Compound; Functional; Remark; Result
GeTiO₄/GaN; ML-r²SCAN with hybrid band edges; "a learned potential made the glass; this method failed a lab check"; conduction-edge offset (GeTiO₄ relative to GaN) 1.24 eV
TaO₁.₈₂N₀.₄₅/GaN; ML-r²SCAN with hybrid band edges; "a learned potential made the glass; this method failed a lab check"; conduction-edge offset (Ta₁O₁.₈₂N₀.₄₅ relative to GaN) 0.81 eV
amorphous Ga0.7Ho0.3O1.5 on GaN; ML-r²SCAN with hybrid band edges; "a learned potential made the glass; this method failed a lab check; 4f levels left out"; conduction-edge offset (Ga₀.₇Ho₀.₃O₁.₅ relative to GaN) 0.72 eV
La₀.₉Sc₀.₁O₁.₅/GaN; ML-r²SCAN with hybrid band edges; "a learned potential made the glass; this method failed a lab check"; conduction-edge offset (La₀.₉Sc₀.₁O₁.₅ relative to GaN) 1.72 eV
Zr₀.₆P₀.₄O₂.₂/GaN; ML-r²SCAN with hybrid band edges; "a learned potential made the glass; this method failed a lab check"; conduction-edge offset (Zr₀.₆P₀.₄O₂.₂ relative to GaN) 2.51 eV
amorphous Ge0.7Sc0.3O1.85 on GaN; ML-r²SCAN with hybrid band edges; "a learned potential made the glass; this method failed a lab check"; conduction-edge offset (Ge₀.₇Sc₀.₃O₁.₈₅ relative to GaN) 1.35 eV
amorphous Ti0.7Zr0.3O2 on monolayer MoSe2; ML-r²SCAN with hybrid band edges; "a learned potential made the glass; this method failed a lab check"; conduction-edge offset (Ti₀.₇Zr₀.₃O₂ relative to MoSe₂) 0.30 eV
amorphous Ta0.7Sn0.3O2.35 on InP; ML-r²SCAN with hybrid band edges; "a learned potential made the glass; this method failed a lab check"; conduction-edge offset (Ta₀.₇Sn₀.₃O₂.₃₅ relative to InP) 1.61 eV
Si₀.₆Y₀.₄O₁.₁N₀.₄₇/1L-MoSe₂; ML-r²SCAN with hybrid band edges; "a learned potential made the glass; this method failed a lab check"; conduction-edge offset (Si₀.₆Y₀.₄O₁.₁N₀.₄₇ relative to MoSe₂) 2.27 eV
Hf₀.₈Ti₀.₂O₂/Ga₂AsP; ML-r²SCAN with hybrid band edges; "a learned potential made the glass; this method failed a lab check"; conduction-edge offset (Hf₀.₈Ti₀.₂O₂ relative to Ga₂AsP) 1.11 eV
amorphous Be0.9Mn0.1O1.1 on GaSb; ML-r²SCAN with hybrid band edges; "a learned potential made the glass; this method failed a lab check"; conduction-edge offset (Be₀.₉Mn₀.₁O₁.₁ relative to GaSb) 2.49 eV
LaInO₃/SiGe; ML-r²SCAN with hybrid band edges; "a learned potential made the glass; this method failed a lab check"; conduction-edge offset (LaInO₃ relative to SiGe) 0.42 eV
La₀.₈Ti₀.₂O₁.₁₆N₀.₂₉/GaN; ML-r²SCAN with hybrid band edges; "a learned potential made the glass; this method failed a lab check"; conduction-edge offset (La₀.₈Ti₀.₂O₁.₁₆N₀.₂₉ relative to GaN) 1.28 eV
Tm₀.₅Sc₀.₅O₁.₂₉N₀.₁₄/4H-SiC; ML-r²SCAN with hybrid band edges; "a learned potential made the glass; this method failed a lab check; 4f levels left out"; conduction-edge offset (Tm₀.₅Sc₀.₅O₁.₂₉N₀.₁₄ relative to 4H-SiC) 0.29 eV
Lu₀.₇Si₀.₃O₁.₆₅/Si; ML-r²SCAN with hybrid band edges; "a learned potential made the glass; this method failed a lab check"; conduction-edge offset (Lu₀.₇Si₀.₃O₁.₆₅ relative to Si) 1.99 eV
Gd₀.₉Ta₀.₁O₁.₆/GaN; ML-r²SCAN with hybrid band edges; "a learned potential made the glass; this method failed a lab check"; conduction-edge offset (Gd₀.₉Ta₀.₁O₁.₆ relative to GaN) 1.52 eV